Rough figures, taken from calculations and perturbed at random

1. crystalline InGaZnO4, with Ga and Zn ordered in rows, complex of substitutional Sn on the Ga sublattice and Zn substituting for Ga: approximate HSE06 thermodynamic charge transition level (+1/0) from the valence band 0.28 eV
2. GaP (space group F-43m), vacancy-mediated N diffusion, zinc-blende, on P's site, paired with a vacancy of P, charge +1: approximate HSE06 (remark: At the lowest form or the saddle a carrier is only weakly bound, and spreads over much of the supercell) migration enthalpy (in all three dimensions) 3.17 eV
3. β-Ga2O3, tin replacing a gallium atom next to substitutional titanium on the gallium sublattice: approximate HSE06 transition level above valence band (+2/+1) 3.24 eV
4. bulk hexagonal BN, Be_B-Mg_B complex: approximate HSE06 (remark: Be_B–Mg_B(+2) can rearrange into a lower defect) pair binding energy at total charge +2 0.82 eV
5. bixbyite In2O3, Zr on the In sublattice next to C substituting for O: approximate HSE06 complex binding energy with E_F at the conduction band's bottom -0.22 eV
6. α-quartz SiO2, complex of a H_i interstitial and an extra, interstitial O atom: approximate HSE06 binding energy evaluated at the conduction band's bottom -1.16 eV
7. Si2N2O (space group Cmc21), oxygen vacancy: approximate HSE06 transition level for 0/-1 relative to the VBM 5.76 eV
8. diamond (C), B_C-Be_C pair: approximate HSE06 reaction energy gain for B_C(-1) + Be_C(+1) → B_C–Be_C(0) 2.25 eV
9. theta-Al2O3 (space group C2/m), F on O's site next to N on O's site: approximate HSE06 0/-2 thermodynamic level (from VBM) 6.89 eV
10. quartz-type GeO2, complex of the O vacancy and H at an interstitial site at nearest-neighbour separation: approximate HSE06 binding energy (attraction positive) for v_O(0) + H_i(+1) → v_O–H_i(+1) 0.49 eV
11. bixbyite Y2O3, complex of aluminum substituting for yttrium and a fluorine atom occupying an oxygen site: approximate HSE06 charge-neutral pair binding energy 0.56 eV
12. MgO (space group Fm-3m), nearest-neighbour configuration of the Al_Mg substitutional defect and Ti substituting for Mg: approximate HSE06 fixed-charge binding energy (q = +1) -0.1 eV